| formula | symmetry | theory | intrinsic resistivity at 300 K [μΩ·cm] |
|---|---|---|---|
| Ca8Al2Bi | Immm | ML-PBEsol + SOC | 73 |
| Tb<sub>7</sub>Sc<sub>5</sub>Fe<sub>7</sub>Si<sub>7</sub>C<sub>2</sub> | Pmma | ML-DFT (PBEsol) | 188 |
| MgAu<sub>5</sub> | P6/mmm | ML-DFT (r2SCAN) | 8.5 |
| LaFeGa4Ge2 | P4/mmm | ML-DFT (r2SCAN) | 56 |
| Zr<sub>5</sub>Co<sub>2</sub>Bi | I4/mcm | ML-DFT (r2SCAN) | 150 |
| Pd<sub>2</sub>Al | I4/mmm | ML-PBEsol + SOC | 4.9 |
| Li<sub>2</sub>CuAl | F-43m | ML-DFT (r2SCAN) | 5.8 |
| Sc<sub>3</sub>MgNi<sub>8</sub> | R3m | ML-DFT (r2SCAN) | 25.3 |